Within ML-hybrid DFT (HSE06), gallium ruthenium oxide (Ga4Ru2O9) (space group P-3c1) is found to have a formation energy from the elements of -1.5 eV/atom. Within ML-r2SCAN+rVV10, intermetallic ZnMoSn6 (space group P4/mmm) is found to have a formation energy from the elements of 0.2 eV/atom.